Estimated by a model fitted to DFT

In (110)/VB₂ (101̄2) by ML-r2SCAN+rVV10 => work of separation 2.52 J m⁻²
AlB2-type YSi₂ (101̄0)/BaZnF₄ (010) by ML-r2SCAN+rVV10 (remark: this method failed a lab check: work of separation) => work of separation 0.43 J m⁻²
RuAl (100)/TaB (001) by ML-r2SCAN+rVV10 => work of separation 6.28 J m⁻²
BaSrTi₂O₆ (110) [perovskite (100)]/Mg₃Sb₂ (0001) by ML-r2SCAN+rVV10 => work of separation 1.46 J m⁻²
TiRe (100)/YGe (001) by ML-r2SCAN+rVV10 => work of separation 3.46 J m⁻²
Zr₅Si₃ (101̄0)/Pb₂O₃ (100) by ML-r2SCAN+rVV10 (remark: this method failed a lab check: work of separation) => work of separation 3.91 J m⁻²
I41/amd TbPO4(110) on P-3m1 SnSe2(0001) by ML-r2SCAN+rVV10 => work of separation 0.22 J m⁻²
P-421c Pd4Se(110) on I4/m Nb5Te4(110) by ML-r2SCAN+rVV10 => work of separation 2.28 J m⁻²
MoB (001)/SrSn (001) by ML-r2SCAN+rVV10 => work of separation 1.79 J m⁻²
hexagonal Co (0001)/IrO₂ (110) by ML-r2SCAN+rVV10 => work of separation 2.72 J m⁻²
TiSi (210)/Nb₃Si (100) by ML-r2SCAN+rVV10 => work of separation 3.58 J m⁻²
Ca(111) on Si-ended La2SiO5(010) (X1 oxyorthosilicate structure) by ML-r2SCAN+rVV10 (remark: this method failed a lab check: a work of adhesion's change between two substrates) => work of separation 1.01 J m⁻²
Ti₃Al (0001)/Mg₂GeO₄ (111) by ML-r2SCAN+rVV10 (remark: this method failed a lab check: work of separation) => work of separation 3.82 J m⁻²
Pt (111) coating on monoclinic tungsten trioxide-type WO₃ (1̄01) by ML-r2SCAN+rVV10 (remark: this method failed a lab check: a work of adhesion's change between two substrates) => work of separation 0.53 J m⁻²
Pt₆Si₅ (001)/ZrSiSe (001) by ML-r2SCAN+rVV10 => work of separation 0.9 J m⁻²
I41/amd Sn(100) on P21/c As2Se3(010) by ML-r2SCAN+rVV10 (remark: this method failed a lab check: work of separation) => work of separation 0.41 J m⁻²